Machine-learning estimates for known or invented materials (not first-principles results)

ML-r²SCAN run on Mn2Al2B (space group Cmcm) finished: energy of formation = -0.27 eV/atom
ML-PBE0 run on Al2O3 (space group R-3c, rhombohedral), substitutional Mg impurity at the Al site (remark: further charges may be stable) finished: transition level above valence band (0/-1) = 1.24 eV
ML-r²SCAN run on La3O11Rb3RuTb2 (space group Immm, orthorhombic) finished: mean electron mass = 8.4 m_e
ML-HSE06+SOC run on InP/In0.125Al0.1875Ga0.6875As heterostructure (substrate: AlSb0.5625P0.4375(001)) (remark: this method failed a lab check) finished: electron barrier from the first layer into the second = 0.03 eV
ML-r2SCAN with HSE06 band edges run on ZnSiAsP (space group I212121), P on As's site, in the growth that favours it most (remark: further charges may be stable) finished: formation energy with Fermi level in mid gap = -0.04 eV
ML-r²SCAN run on amorphous Al53Ge40Ta7 oxide (remark: a learned potential made the glass) finished: formation energy = -2.67 eV/atom
ML-r2SCAN+rVV10 with HSE06 band edges run on AlLiTe2 (space group I-42d, tetragonal), substitutional Se impurity at the Te site, in the growth that favours it most (remark: further charges may be stable) finished: formation energy with Fermi level in mid gap = 0.18 eV
ML-r²SCAN run on AlOI (space group P21/m) finished: shear modulus = 16.3 GPa
ML-r2SCAN+rVV10 run on glassy Hf29.2Sr3.1La2.4O65.2 (remark: a learned potential made the glass) finished: formation energy = -3.73 eV/atom
ML-r²SCAN run on Ca4O11Sc4 (space group Pm, monoclinic), at 300 K finished: isotopically pure lattice thermal conductivity = 3.3 W/(m K)
ML-r2SCAN+rVV10 run on ML Bi2Se3 in contact with TaC(100) finished: unrelaxed work of separation = 0.73 J/m²
ML-r2SCAN+rVV10 run on Ag(111) deposited on GeO2(0001) (quartz structure) (remark: this method failed a lab check) finished: work of separation = 0.41 J/m²
ML-r2SCAN+rVV10 with HSE06 band edges run on I4/mmm Gd2BiO2(001) on P63/mmc ScAl3C3(0001) (remark: this method failed a lab check; 4f levels left out) finished: electron barrier = 0.52 eV
ML-r²SCAN run on AgIn3La6S14 (space group P3, trigonal) finished: energy of formation = -1.82 eV/atom
ML-r²SCAN run on Ba2Hf7O16 (space group R-3), (0001) surface, from the bulk band edges finished: ionization energy = 6.30 eV
ML-r²SCAN run on CeLi2S4Tb (space group P2/m, monoclinic) finished: mean electron mass = 0.63 m_e
ML-HSE run on BiInTe2 (space group R-3m) finished: estimated band gap = 0.00 eV
ML-r²SCAN run on AgAl2NaTe4 (space group Pmn21, orthorhombic) finished: electronic permittivity by r2SCAN = 6.30
ML-HSE run on Gd6Ga3BiS11 (space group P3m1) finished: estimated band gap = 0.99 eV
ML-HSE06 with spin-orbit coupling run on HOTm (space group F-43m, cubic) (remark: 4f levels left out) finished: estimated band gap = 5.10 eV
ML-r2SCAN with HSE06's shift run on glassy germanium-antimony-tellurium-selenium (53 at.% Ge, 9 at.% Sb, 17 at.% Te and 21 at.% Se) (remark: a learned potential made the glass; this method failed a lab check) finished: estimated Tauc gap = 0.43 eV
ML-r²SCAN run on LuO3Pr perovskite (remark: without LO-TO splitting) finished: top optical phonon = 639 cm-1
ML-evGW0 run on Br2Na2ORb2 (space group I4/mmm, tetragonal) finished: estimated band gap = 4.37 eV
ML-r²SCAN run on FeIn7Lu21O8 (space group P4mm, tetragonal) finished: shear modulus = 54 GPa